Approximate values: calculated results with some random noise added.

This section concerns a selenium monovacancy (VSe) in ZnSe, whose transition level ε(+2/0) measured from the VBM in approximate r2SCAN is 0.92 eV.
The value we adopt for the approximate r2SCAN transition level ε(+7/+5) measured from the VBM of interstitial hydrogen complexed with carbon at the oxygen position (H_i–C_O) in ordered Hf0.5Zr0.5O2 (Pc, monoclinic, compositionally ordered alloy) (remark: the host may rearrange around C_O–H_i(+7); C_O–H_i(+7) may not be converged) is 1.95 eV.
For SrHfO3/KNb0.5Sb0.5O3 on SrHfO3(001) (remark: this method failed a lab check: barrier for electrons), we find the approximate dielectric-dependent hybrid with spin–orbit coupling conduction band step from SrHfO3 to KNb0.5Sb0.5O3 to be -2.2 eV.
Within approximate r²SCAN+rVV10 with HSE06 band edges, the valence band step from MgPSe3 to BiOBr for MgPSe3 on BiOBr (remark: this method failed a lab check: barrier for holes) comes to -1.36 eV.
The approximate HSE06 result for the migration barrier in the (0 0 1) plane of vacancy-mediated tin diffusion on the zinc sublattice in ZnO (neutral) is 1.62 eV.
For the transition level ε(0/−1) measured from the VBM for Hf on Y's site next to interstitial H in cubic Y2O3 (Ia-3), the approximate r2SCAN value is about 4.7 eV.
The approximate r2SCAN data give the transition level ε(−1/−3) measured from the VBM for scandium at the hafnium position complexed with magnesium at the hafnium position (ScHf–MgHf) in ferroelectric orthorhombic HfO2 as 0.5 eV.
